Machine-learning estimates for known or invented materials:

GaP0.375Sb0.625/AlAs on GaAs(001) | ML-HSE06 + spin-orbit coupling (remark: this method failed a lab check) | conduction-band offset (second layer minus the first layer): -0.22 eV
In0.625Al0.1875Ga0.1875As/indium phosphide heterojunction, pseudomorphic on GaAs(001) | ML-HSE06 + spin-orbit coupling (remark: this method failed a lab check) | conduction-band offset (second layer minus the first layer): 0.12 eV
CdSe0.125Te0.875/magnesium telluride heterojunction, pseudomorphic on CdSe(001) | ML-HSE06 + spin-orbit coupling (remark: this method failed a lab check) | conduction-band offset (second layer minus the first layer): 1.08 eV
MgSe0.75Te0.25/indium arsenide heterojunction, pseudomorphic on GaSb(110) | ML-HSE06 + spin-orbit coupling (remark: this method failed a lab check) | conduction-band offset (second layer minus the first layer): -1.35 eV